Estimated by a model fitted to DFT

When a complex of Zr substituting for Si and a Si interstitial (Zr_{Si}–Si_{i}) in 4H-silicon carbide is calculated with estimated DFT-HSE06, the binding energy of the complex (energy cost of separating the pair) for (Zr_{Si}-Si_{i}) (q = 0) formed from Zr_{Si} (q = 0) + Si_{i} (q = 0) is 1.17 eV.